Predictions of a model fitted to DFT for known or invented materials

Sb vacancy in Li5Cd4SnSb3 in P-42m was studied in ML-DD-RSH-CAM (remark: further charges may be stable), where its (+/0) donor level above the valence band equals 0.45 eV. Nitrogen substituting for sulfur (N_{S}) in monoclinic Mg6SeS5 in C2/m was studied in ML-HSE06 hybrid DFT (remark: further charges may be stable), where its (+/0) donor level above the valence band equals 0.38 eV. Within ML-r2SCAN with HSE06 band edges, zirconium substituting for lutetium (Zr_{Lu}) in cubic lutetium tin oxide (Lu2Sn2O7) in Fd-3m (remark: further charges may be stable) is found to have a (+/0) donor level above the valence band of 4.07 eV. Within ML-r2SCAN with HSE06 band edges, sulfur substituting for phosphorus (S_{P}) in triclinic PtSi3P2 in P1 (remark: further charges may be stable) is found to have a (+/0) donor level above the valence band of 0.97 eV. Within ML-HSE06 hybrid DFT, fluorine substituting for oxygen (F_{O}) in monoclinic CsTm(CO3)2 in C2/c (remark: further charges may be stable; 4f levels left out) is found to have a (+/0) donor level above the valence band of 3.74 eV. Within ML-HSE06 hybrid DFT, a silicon-on-sulfur antisite defect (Si_{S}) in monoclinic Si2Se3S in Cm (remark: further charges may be stable) is found to have a (+/0) donor level above the valence band of 0.72 eV. Silicon substituting for aluminum (Si_{Al}) in monoclinic Ag2Al2GeO6 in C2/m was studied in ML-HSE06 hybrid DFT (remark: further charges may be stable), where its (+/0) donor level above the valence band equals 3.02 eV. Within ML-r2SCAN+rVV10 with HSE06 band edges, Ni on Zn's site in Zn2TeSe in Cm (remark: further charges may be stable) is found to have a (+/0) donor level above the valence band of 0.02 eV. Lu vacancy in CsLuZnS3 in Cmcm was studied in ML-HSE06 hybrid DFT (remark: further charges may be stable), where its (+/0) donor level above the valence band equals 0.87 eV. Within ML-HSE06 hybrid DFT, sulfur substituting for oxygen (S_{O}) in monoclinic C2H5NaO6P2Zn in P21/c (remark: further charges may be stable) is found to have a (+/0) donor level above the valence band of 0.77 eV. Within ML-DD-RSH-CAM, selenium substituting for antimony (Se_{Sb}) in cubic scandium platinum antimonide (ScPtSb) in F-43m (remark: further charges may be stable) is found to have a (+/0) donor level above the valence band of 0.78 eV. A sulfur self-interstitial (S_{i}) in hexagonal yttrium nickel aluminum sulfide (Y3NiAlS7) in P63 was studied in ML-r2SCAN with HSE06 band edges (remark: further charges may be stable), where its (+/0) donor level above the valence band equals 0.73 eV. A hydrogen interstitial defect (H_{i}) in monoclinic lanthanum yttrium nitride (LaY3N4) in P2/c was studied in ML-DD-RSH-CAM (remark: further charges may be stable), where its (+/0) donor level above the valence band equals 1.11 eV. An arsenic-on-aluminum antisite defect (As_{Al}) in tetragonal Al4SbAs3 in P-4 was studied in ML-HSE06 hybrid DFT (remark: further charges may be stable), where its (+/0) donor level above the valence band equals 0.88 eV. Within ML-HSE06 hybrid DFT, molybdenum substituting for rhenium (Mo_{Re}) in triclinic vanadium tungsten rhenium oxide (VW2ReO12) in P-1 (remark: further charges may be stable) is found to have a (+/0) donor level above the valence band of 1.06 eV. Within ML-HSE06 hybrid DFT, N on B's site in In2BN3 in Imm2 (remark: further charges may be stable) is found to have a (+/0) donor level above the valence band of 1.04 eV. Within ML-HSE06 hybrid DFT, a sulfur-site vacancy (V_{S}) in monoclinic potassium lithium protactinium sulfide (K2Li2PaS4) in C2/m (remark: further charges may be stable) is found to have a (+/0) donor level above the valence band of 1.61 eV. Cl on O's site in BaNiO2 in Cmcm was studied in ML-DD-RSH-CAM (remark: further charges may be stable), where its (+/0) donor level above the valence band equals 1.52 eV. Mn on Cu's site in CuVO3 in R-3 was studied in ML-r2SCAN with HSE06 band edges (remark: further charges may be stable), where its (+/0) donor level above the valence band equals 1.34 eV. Within ML-HSE06 hybrid DFT, O on P's site in Sr2CaP2 in Ibam (remark: further charges may be stable) is found to have a (+/0) donor level above the valence band of 1.23 eV. Within ML-HSE06 hybrid DFT, Gd on Zn's site in Cu2ZnGeSe2S2 in Pmn21 (remark: further charges may be stable; 4f levels left out) is found to have a (+/0) donor level above the valence band of 1.41 eV. Within ML-r2SCAN with HSE06 band edges, chlorine substituting for sulfur (Cl_{S}) in tetragonal LaGaO2S in P4mm (remark: further charges may be stable) is found to have a (+/0) donor level above the valence band of 2.89 eV. Zirconium substituting for yttrium (Zr_{Y}) in triclinic yttrium manganese gallium sulfide (Y2Mn2Ga4S11) in P1 was studied in ML-r2SCAN with HSE06 band edges (remark: further charges may be stable), where its (+/0) donor level above the valence band equals 1.98 eV. Within ML-r2SCAN with HSE06 band edges, interstitial S in K3BS3 in Pnma (remark: further charges may be stable) is found to have a (+/0) donor level above the valence band of 0.34 eV. Germanium substituting for phosphorus (Ge_{P}) in tetragonal magnesium phosphide (MgP2) in P43212 was studied in ML-r2SCAN with HSE06 band edges (remark: further charges may be stable), where its (+/0) donor level above the valence band equals 0.42 eV. Interstitial Cr in KCrAs2OSe6 in C2 was studied in ML-HSE06 hybrid DFT (remark: further charges may be stable), where its (+/0) donor level above the valence band equals 1.37 eV. Within ML-HSE06 hybrid DFT, a sodium-site vacancy (V_{Na}) in monoclinic sodium gold sulfide (Na7Au9S8) in C2 (remark: further charges may be stable) is found to have a (+/0) donor level above the valence band of 0.10 eV. Within ML-r2SCAN with HSE06 band edges, a nitrogen-site vacancy (V_{N}) in monoclinic scandium aluminum nitride (ScAl3N4) in Cm (remark: further charges may be stable) is found to have a (+/0) donor level above the valence band of 3.69 eV. Molybdenum substituting for vanadium (Mo_{V}) in tetragonal BVO4 in I41/amd was studied in ML-HSE06 hybrid DFT (remark: further charges may be stable), where its (+/0) donor level above the valence band equals 2.58 eV. Within ML-r2SCAN with HSE06 band edges, chlorine substituting for oxygen (Cl_{O}) in orthorhombic TbB3O6 in Pca21 (remark: further charges may be stable; 4f levels left out) is found to have a (+/0) donor level above the valence band of 5.85 eV. Within ML-DD-RSH-CAM, an oxygen self-interstitial (O_{i}) in trigonal yttrium oxide (Y2O3) in P-3m1 (remark: further charges may be stable) is found to have a (+/0) donor level above the valence band of 1.31 eV. Within ML-HSE06 hybrid DFT, germanium substituting for zinc (Ge_{Zn}) in cubic zinc selenide (ZnSe) in F-43m (remark: further charges may be stable) is found to have a (+/0) donor level above the valence band of 1.45 eV.